Estimated by a model fitted to DFT

polar orthorhombic hafnia-type ZrO2 (210)/Pt (001) interface; ML-r²SCAN+rVV10 (remark: this method failed a lab check: a work of adhesion's change between two substrates); interfacial work of separation: 1.7 J m-2
cubic Nb (110) covered by cubic Ni3Ge (100); ML-r²SCAN+rVV10; interfacial work of separation: 5.1 J m-2
cubic GaN (110) covered by cubic Nb (110); ML-r²SCAN+rVV10 (remark: this method failed a lab check: work of separation); interfacial work of separation: 3.7 J m-2
monoclinic MgWO4 (010) covered by cubic Ca3SnO (110); ML-r²SCAN+rVV10; interfacial work of separation: 0.8 J m-2
P63/mmc NbSe2(0001) on R-3m SrUO4(01-12); ML-r²SCAN+rVV10 (remark: this method failed a lab check: work of separation); interfacial work of separation: 0.4 J m-2
monoclinic ZrSe3 (001) covered by orthorhombic YGe (001); ML-r²SCAN+rVV10 (remark: this method failed a lab check: work of separation); interfacial work of separation: 1.2 J m-2
I4/mmm Gd2BiO2(001) on Pm-3m HoRh(100); ML-r²SCAN+rVV10; interfacial work of separation: 3.1 J m-2
cubic InP (111)A covered by rhombohedral MoS2 (0001); ML-r²SCAN+rVV10; interfacial work of separation: 0.3 J m-2
cubic MgPd (110) covered by cubic Nb (110); ML-r²SCAN+rVV10; interfacial work of separation: 2.9 J m-2
Pm-3m YZn(111) on Pm-3m RuAl(111); ML-r²SCAN+rVV10; interfacial work of separation: 4.2 J m-2
trigonal Ge2As2Te5 (0001) covered by cubic PdGa (100); ML-r²SCAN+rVV10 (remark: this method failed a lab check: work of separation); interfacial work of separation: 0.9 J m-2
cubic SrF2 (111) covered by hexagonal ZrNi3 (0001); ML-r²SCAN+rVV10 (remark: this method failed a lab check: work of separation); interfacial work of separation: 0.7 J m-2
cubic MgSe2 (100) covered by cubic Co2FeAl (100); ML-r²SCAN+rVV10 (remark: this method failed a lab check: work of separation); interfacial work of separation: 2.1 J m-2
cubic Fe (111) covered by orthorhombic HfTe5 (010); ML-r²SCAN+rVV10; interfacial work of separation: 1.6 J m-2
rhombohedral BaGeF6 (01-12) covered by W (100) (Im-3m); ML-r²SCAN+rVV10 (remark: this method failed a lab check: work of separation); interfacial work of separation: 1.3 J m-2
orthorhombic TlF (100) covered by orthorhombic BaBr2 (001); ML-r²SCAN+rVV10; interfacial work of separation: 0.3 J m-2